Estimates from a network trained on simulations for materials that may not exist (not calculations):

Calculations on Ga5Cu2Sn5 (C2/m) with ML-r²SCAN yield a reflectance at 633 nm of 80.9 %.
Calculations on AlEuGeBr (P4/nmm) with ML-r²SCAN yield a reflectance at 633 nm of 31.0 %.
With ML-r²SCAN, we obtain for Cu6Mn2Sc3LuO3 (Immm) a reflectance at 633 nm of 46.9 %.
Calculations on Zn2CaSb2 (P-3m1) with ML-r²SCAN+rVV10 yield a reflectance at 633 nm of 42.5 %.
With ML-r²SCAN, we obtain for Ga4Ru2Ca3 (C2/m) a reflectance at 633 nm of 53.3 %.
Calculations on Y4MgCu2Ag (R-3m) with ML-r²SCAN yield a reflectance at 633 nm of 47.4 %.
Calculations on Nb4CuTe4S4 (F-43m) with ML-r²SCAN yield a reflectance at 633 nm of 33.8 %.
With ML-r²SCAN, we obtain for Sn3Rh6Y2 (P31m) a reflectance at 633 nm of 58.5 %.